Predictions of a model fitted to DFT for materials that may not exist

When Zr2Mo4In3Mg3 (C2/c) is calculated with ML-DFT-r2SCAN, the cohesive energy is 3.94 eV/atom.
When RbAg2PSe3S (Cm, #8) is calculated with ML-r²SCAN+rVV10, the cohesive energy is 3.23 eV/atom.
When LaScO2 (P4mm, #99) is calculated with ML-DFT-r2SCAN, the cohesive energy is 6.54 eV/atom.
When GeNiGa2 (C2/m, #12) is calculated with ML-DFT-r2SCAN, the cohesive energy is 3.68 eV/atom.
When ZnF2 (Pna21) is calculated with ML-DFT-r2SCAN, the cohesive energy is 3.60 eV/atom.
We ran ML-DFT-r2SCAN on Ba8In3Ga3Rh3Au (P4mm, #99) and found that its cohesive energy is 3.45 eV/atom.
When C22H16Rb4N14O12 (P-1) is calculated with ML-r²SCAN+rVV10, the cohesive energy is 5.01 eV/atom.
We ran ML-r²SCAN+rVV10 on Y2Bi3Ga (Cm, #8) and found that its cohesive energy is 3.92 eV/atom.